Machine-learning estimates, not calculations

A nearest-neighbor Si<sub>O</sub>–Mg<sub>Al</sub> pair in theta-Al<sub>2</sub>O<sub>3</sub> was studied in surrogate DFT-HSE06 (remark: shallow levels aren't counted), where its transition level ε(+/0) measured from the VBM equals 3.26 eV.
A nearest-neighbor Nb<sub>Si</sub>–Ga<sub>Si</sub> pair in 4H-SiC (space group No. 186) was studied in surrogate DFT-HSE06 (remark: shallow levels aren't counted), where its transition level ε(−/2−) measured from the VBM equals 3.1 eV.
A nearest-neighbor Y<sub>Si</sub>–Ge<sub>Si</sub> pair in low quartz (SiO<sub>2</sub>) was studied in surrogate DFT-HSE06 (remark: shallow levels aren't counted), where its transition level ε(+/0) measured from the VBM equals 0.97 eV.
Within estimated DFT-HSE06, a nearest-neighbor Vac<sub>N</sub>–Y<sub>Ga</sub> pair in GaN (remark: shallow levels aren't counted) is found to have a transition level ε(3+/2+) measured from the VBM of 0.33 eV.